# Predictions of a model fitted to DFT for materials that may not exist (not calculations)

With ML-r2SCAN+U, we obtain for AuInF6 in R-3 a lattice vibrational free energy at 100 K of 43.7 meV atom⁻¹.
With ML-r2SCAN, we obtain for Ca<sub>3</sub>SeS<sub>2</sub> in #164 a lattice vibrational free energy at 100 K of 31.5 meV atom⁻¹.
Calculations on RbCdCl<sub>3</sub> in #62 with ML-r2SCAN+rVV10 yield a lattice vibrational free energy at 100 K of 16.8 meV atom⁻¹.
With ML-r2SCAN, we obtain for SbP<sub>2</sub>Cl<sub>2</sub>O<sub>4</sub>F<sub>3</sub> in #15 a lattice vibrational free energy at 100 K of 69.6 meV atom⁻¹.
Calculations on ZnVTeO6 in P-31c with ML-r2SCAN yield a lattice vibrational free energy at 100 K of 70.0 meV atom⁻¹.
With ML-r2SCAN+rVV10, we obtain for Na<sub>2</sub>Zn<sub>3</sub>Cr<sub>2</sub>In<sub>3</sub>F<sub>15</sub> in #10 a lattice vibrational free energy at 100 K of 36.8 meV atom⁻¹.
Calculations on C<sub>3</sub>H<sub>10</sub>Mn<sub>2</sub>N<sub>2</sub>Se<sub>2</sub> in #36 with ML-r2SCAN+rVV10 yield a lattice vibrational free energy at 100 K of 201.4 meV atom⁻¹.
With ML-r2SCAN+rVV10, we obtain for RbTbS<sub>2</sub> in #166 a lattice vibrational free energy at 100 K of 24.1 meV atom⁻¹.
Calculations on Cu<sub>2</sub>AgHgP<sub>3</sub>S<sub>11</sub> in #5 with ML-r2SCAN+rVV10 yield a lattice vibrational free energy at 100 K of 39.1 meV atom⁻¹.
With ML-r2SCAN, we obtain for La2CoAgAs2O2 in P-4m2 a lattice vibrational free energy at 100 K of 29.9 meV atom⁻¹.
With ML-r2SCAN, we obtain for KRh<sub>2</sub>As<sub>2</sub> in #139 a lattice vibrational free energy at 100 K of 25.8 meV atom⁻¹.
Calculations on SrCo<sub>2</sub>Ge<sub>2</sub> in #139 with ML-r2SCAN yield a lattice vibrational free energy at 100 K of 28.4 meV atom⁻¹.